| formula | theory | interfacial energy per unit area (γ_int) [J/m²] |
|---|---|---|
| ZrRu on top of ZnO(0001) | ML-r2SCAN | -1.57 |